Estimates, from a fitted model

For each compound: ML-estimated band gap [eV]; ML-estimated energy of formation [eV atom⁻¹]; ML-estimated Debye temperature [K]; ML-estimated T_m [K]; ML-estimated average atomic volume [Å³]
Cs$_{2}$PtSe$_{8}$, 1.47, -0.55, 150, 840, 30.8
LiSrErMo3S9, 1.10, -1.3, 300, 1500, 19.94
In$_{2}$CaS$_{3.6}$O$_{0.4}$, 2.64, -1.3, 270, 1300, 21.9
Y$_{4}$Ge$_{0.04}$Si$_{1.96}$S$_{3}$O$_{7}$, 3.59, -3.2, 460, 1900, 14.57
Zn$_{0.97}$Cd$_{0.03}$Se, 2.61, -0.9, 270, 1700, 22.9
RbYHgO$_{3}$, 3.58, -2.2, 240, 1400, 17.64
Ca$_{2}$Zn$_{6}$Br$_{4}$N$_{3}$Cl$_{3}$, 3.60, -1.3, 240, 1000, 21.2
Cd$_{2}$DyAgS$_{4}$ (Pmn2$_{1}$), 2.13, -1.1, 220, 1400, 23.4
Cs$_{2}$SnBr$_{0.3}$Cl$_{5.7}$ (Fm$\bar{3}$m), 4.36, -1.8, 130, 790, 31.2
Rb2W3Se3O16, 3.63, -1.7, 260, 1000, 15.50
Sb$_{0.01}$Bi$_{1.99}$SO$_{10}$Te$_{2}$, 3.66, -1.3, 250, 990, 14.75
FePO$_{3}$, 3.26, -2.1, 490, 1300, 11.43
Al$_{0.8}$In$_{0.2}$As (F$\bar{4}$3m), 2.14, -0.52, 350, 1600, 23.6
YCuOTe, 2.16, -2.0, 250, 1700, 18.44
ZnSe$_{0.96}$O$_{0.04}$, 2.51, -0.9, 270, 1700, 22.3
GeAg$_{2}$SeO$_{2}$, 1.62, -0.78, 200, 960, 17.58
Si0.5Ti0.5O2, 4.21, -3.2, 730, 1700, 10.76
PrAgSe$_{2}$, 1.58, -1.4, 210, 1500, 25.2
Na$_{5}$BiS$_{4}$, 1.91, -1.0, 260, 1100, 23.1
BaCu$_{2}$GeSe$_{3.96}$Te$_{0.04}$, 1.87, -0.8, 230, 1100, 25.0
Li$_{2}$Sr$_{3}$As$_{4}$O$_{14}$, 5.03, -2.3, 400, 1400, 13.72
Li$_{3}$BiO$_{4}$, 2.90, -1.7, 410, 1300, 10.24
K0.3Na0.7MgSb, 0.93, -0.60, 250, 1100, 28.9
TbH$_{2}$Se$_{0.98}$S$_{0.02}$O$_{5}$F, 5.29, -1.9, 340, 870, 11.80
Ba$_{0.1}$Ca$_{1.9}$Os$_{2}$O$_{7}$, 0.15, -2.0, 470, 1800, 12.25
Ca3As2, 1.56, -1.3, 300, 1800, 28.2
Tm(KTe)3, 2.18, -1.4, 150, 1200, 38.8
CdB$_{2}$S$_{4}$ (Fd$\bar{3}$m), 3.24, -0.60, 370, 1200, 17.02
AlBa2AsS6, 2.60, -1.5, 240, 1200, 26.4
Al$_{2}$HgSe$_{3.92}$S$_{0.08}$, 2.46, -0.8, 220, 1300, 25.1
Bi$_{0.47}$As$_{1.53}$Hg$_{2}$S$_{5}$ (P2$_{1}$), 1.88, -0.23, 170, 770, 23.9
Cs2HgS2, 3.31, -1.0, 120, 890, 37.2